ML estimates for known or invented materials.

crystal  space group  theory  estimated band gap [eV]
Cs2 Pa1 Se3  C2/m  ML-HSE  2.51